Estimates for ideal, clean interfaces

Calculations on Pm-3m YPt3(100) on Pa-3 RuTe2(100) with ML-estimated r2SCAN+rVV10 (remark: this method failed a lab check: work of separation) yield a work of separation of 2.22 J/m². Calculations on the Al-ended Ti3AlC2(0001)/Zn(0001) interface with ML-estimated r2SCAN+rVV10 (remark: this method has passed no lab check, and failed one on pairs that react) yield a work of separation of 1.79 J/m². Calculations on rock-salt LaBi(100) on a spinel MgSc2S4(100) substrate with ML-estimated r2SCAN+rVV10 (remark: this method failed a lab check: work of separation) yield a work of separation of 0.7 J/m². With ML-estimated r2SCAN+rVV10, we obtain for Fm-3m Co(110) on Pm-3m KMgF3(110) (remark: this method failed a lab check: work of separation) a work of separation of 0.51 J/m².